Estimates for ideal, clean interfaces

Q: What does estimated r2SCAN+rVV10 give for PtGe2(101) (Pnnm) grown on BaZnOS(010) (Cmcm) (remark: this method failed a lab check: work of separation)?
A: The work of separation per unit area is 0.63 J/m².

Q: What does estimated r2SCAN+rVV10 give for Cr3C(011) (Pnma) grown on GaN(10-10) (P6_3mc) (remark: this method failed a lab check: work of separation)?
A: The work of separation per unit area is 3.21 J/m².

Task: estimate the estimated r2SCAN+rVV10 result for I41/amd YSi2(001) on Ibam V6Si5(010).
Answer: work of separation per unit area 3.2 J/m²

Q: What does estimated r2SCAN+rVV10 give for HoS(100) (Fm-3m) grown on TaN(100) (Fm-3m)?
A: The work of separation per unit area is 1.45 J/m².

Q: What does estimated r2SCAN+rVV10 give for P-3m1 NiTe2(0001) on Immm Ti3B4(001)?
A: The work of separation per unit area is 2.31 J/m².

Q: What does estimated r2SCAN+rVV10 give for V3Sb(100) (Pm-3n) grown on PtSi(100) (Pnma)?
A: The work of separation per unit area is 3.36 J/m².

Q: What does estimated r2SCAN+rVV10 give for TiAl3(112) (I4/mmm) grown on Nb3Sn(110) (Pm-3n)?
A: The work of separation per unit area is 4.06 J/m².

Q: What does estimated r2SCAN+rVV10 give for Ag(001) deposited on Si3N4(10−10) (β-silicon nitride structure) (remark: this method failed its lab check)?
A: The interface separation energy is 0.87 J/m².

Q: What does estimated r2SCAN+rVV10 give for CaSb2O6(10-11) (P-31m) grown on MgF2(101) (P4_2/mnm)?
A: The work of separation per unit area is 0.95 J/m².

Q: What does estimated r2SCAN+rVV10 give for Immm V3B4(110) on Fm-3m YSb(100)?
A: The work of separation per unit area is 2.27 J/m².

Q: What does estimated r2SCAN+rVV10 give for RhSi(100) (P2_13) grown on TbTe(100) (Fm-3m)?
A: The work of separation per unit area is 1.61 J/m².

Task: estimate the estimated r2SCAN+rVV10 result for TiSe(10-10) (P6_3/mmc) grown on YPtSb(110) (F-43m) (remark: this method failed a lab check: work of separation).
Answer: work of separation per unit area 1.57 J/m²